# Predictions of a model fitted to DFT for materials that may not exist (not first-principles results)

Bi2FeTe4 in Pbam was studied in ML-r2SCAN+rVV10, where its predicted direct band gap equals 0.44 eV.
Within ML-r2SCAN+U, MoAsO3 in P-1 is found to have a predicted direct band gap of 1.94 eV.
BaBeSiSe4 in Ama2 was studied in ML-DFT-r2SCAN, where its predicted direct band gap equals 2.81 eV.
Within ML-r2SCAN+U, RbYbMgO3 in Cmcm is found to have a predicted direct band gap of 1.85 eV.
NaSi2(AsO4)3 in R-3 was studied in ML-DFT-HSE06, where its predicted direct band gap equals 5.79 eV.
Within ML-DFT-HSE06, BeZn8Te7Se2 in C2 is found to have a predicted direct band gap of 2.33 eV.
Within ML-r2SCANh, NaZnGeSb in P212121 is found to have a predicted direct band gap of 1.04 eV.
Within ML-DFT-HSE06, Mg3UN4 in P2/c is found to have a predicted direct band gap of 2.78 eV.
Ba2Mg(BO3)2 in C2/m was studied in ML-DFT-HSE06, where its predicted direct band gap equals 6.44 eV.
Sr2Sn3S8 in R-3m was studied in ML-r2SCAN+rVV10, where its predicted direct band gap equals 1.54 eV.
Within ML-DFT-HSE06, NaTlIn2Se4 in R-3m is found to have a predicted direct band gap of 1.34 eV.
Within ML-DFT-HSE06, RbLiInF5 in P2_1/c is found to have a predicted direct band gap of 7.17 eV.